Approximate values from a learned model for known or invented materials (not first-principles results):

NbW3 (space group Fm-3m, No. 225), (110) facet by an ML model of the study of adsorption in HSE06 (starting from r2SCAN's structures) -> adsorption energy of O by HSE06 -1.99 eV
FeAlO3 (space group Pnma, No. 62), (121) facet by an ML model of the study of adsorption in HSE06 (starting from r2SCAN's structures) -> adsorption energy of H by HSE06 -1.13 eV
PtIr (space group P-6m2, No. 187), (10-10) facet by an ML model of the study of adsorption in HSE06 (starting from r2SCAN's structures) -> adsorption energy of H by HSE06 -0.85 eV
ScAg2 (space group I4/mmm, No. 139), (110) facet by ML-r2SCAN -> adsorption energy of CO by r2SCAN -1.45 eV